A fitted model's guesses for known or invented materials (not calculations)

C2H12F6N2O6P2Pd2 (No. 2)
functional: ML-r2SCAN+rVV10
stiffness matrix element C13: 18 GPa

Rh3IrPt12 (P4/mmm)
functional: ML-DFT-r2SCAN
stiffness matrix element C13: 222 GPa

CsCu2VS4 (No. 40)
functional: ML-DFT-r2SCAN
stiffness matrix element C13: 12 GPa

Fe2Cu9Pb (No. 12)
functional: ML-DFT-r2SCAN
stiffness matrix element C13: 92 GPa

DyNi2Ga2 (No. 129)
functional: ML-DFT-r2SCAN
stiffness matrix element C13: 114 GPa

HoRu4B (No. 191)
functional: ML-DFT-r2SCAN
stiffness matrix element C13: 166 GPa

BaLa4Ti4O15 (No. 147)
functional: ML-DFT-r2SCAN
stiffness matrix element C13: 98 GPa

Mn2Zn4Ni3Ge7S2 (No. 12)
functional: ML-DFT-r2SCAN
stiffness matrix element C13: 56 GPa

HfZrCo4SbPt4 (No. 123)
functional: ML-DFT-r2SCAN
stiffness matrix element C13: 146 GPa

Zr2N2Se (No. 164)
functional: ML-DFT-r2SCAN
stiffness matrix element C13: 99 GPa

Zr6As2Ir (No. 12)
functional: ML-DFT-r2SCAN
stiffness matrix element C13: 90 GPa

EuMgCu (No. 2)
functional: ML-DFT-r2SCAN
stiffness matrix element C13: 26 GPa

Tm2UBr2O5 (Pnma)
functional: ML-DFT-r2SCAN
stiffness matrix element C13: 43 GPa

YMgAu4Al2 (No. 166)
functional: ML-DFT-r2SCAN
stiffness matrix element C13: 77 GPa

Hf4AuGaC2 (P-6m2)
functional: ML-DFT-r2SCAN
stiffness matrix element C13: 91 GPa

Mo2P4SO16 (No. 42)
functional: ML-r2SCAN+U
stiffness matrix element C13: 29 GPa

TiZn15Ag13Au6 (No. 166)
functional: ML-DFT-r2SCAN
stiffness matrix element C13: 78 GPa

LaPt6In2 (No. 123)
functional: ML-DFT-r2SCAN
stiffness matrix element C13: 135 GPa

InCu14SiGe2O14 (No. 119)
functional: ML-DFT-r2SCAN
stiffness matrix element C13: 107 GPa

CrAs2 (No. 12)
functional: ML-DFT-r2SCAN
stiffness matrix element C13: 43 GPa

Ba2Ag4InN3 (No. 115)
functional: ML-DFT-r2SCAN
stiffness matrix element C13: 57 GPa

NbPd2S2O2 (No. 88)
functional: ML-DFT-r2SCAN
stiffness matrix element C13: 89 GPa

La6Pd5Pt (No. 71)
functional: ML-DFT-r2SCAN
stiffness matrix element C13: 64 GPa

CrFePt4Ga2 (No. 123)
functional: ML-DFT-r2SCAN
stiffness matrix element C13: 175 GPa